ML estimates for real and hypothetical materials.

[ML-r²SCAN+rVV10] Bi (R-3m), dilute Ge solute: enthalpy of solution from the pure element = 0.67 eV
[ML-r²SCAN+rVV10 with HSE06 band edges] rhombohedral KPrS₂ (0001) on rhombohedral LaCuO₂ (011̄2) (remark: 4f levels left out): valence band lineup (film measured from the substrate) = 1.64 eV
[ML-r2SCAN meta-GGA] a-Si₀.₆₄Al₀.₂La₀.₁₆O₁.₈₂ (remark: a learned potential made the glass): formation energy per atom = -3.09 eV/atom
[ML-r²SCAN+rVV10] Ba7Cd24NbTe32 (Cm), (001) surface: specific surface energy = 0.43 J/m^2
[ML-r²SCAN on a learned potential's paths] BaNiZn₄ (#51), barium vacancy hopping, path: the easiest: diffusion energy barrier = 0.69 eV
[ML-r²SCAN with HSE06 band edges] VCoSi on Si(111) (remark: this method failed a lab check): electron injection barrier = 0.52 eV
[ML-r²SCAN+rVV10] VSb₂Os₂F₁₂ (#2): m_e* = 6.5 m_0
[ML-r²SCAN+rVV10] Ta (110)/rock salt-structured VN (110) interface (remark: this method failed a lab check): interface separation energy = 4.62 J/m^2
[ML-r2SCAN meta-GGA] interface between largely disordered Be₃Pt and amorphous Al₂O₃, with 4.5 interfacial O atoms per nm² (remark: a learned potential made the glass): W_sep (unrelaxed) = 3.20 J/m^2
[ML-r²SCAN+rVV10] L12 NbRh₃ (100)/cubic Ca (100) (remark: this method failed a lab check): work of separation per unit area = 2.78 J/m^2
[ML-r²SCAN+rVV10] rhombohedral MgTiO₃ (011̄2)/rhombohedral BaTiO₃ (112̄0) (remark: this method failed a lab check): work of separation per unit area = 1.38 J/m^2
[ML-r²SCAN+U] Ag2Ti4O9 (P-3c1), at 300 K: κ_lat without phonon-isotope scattering = 2.20 W/m-K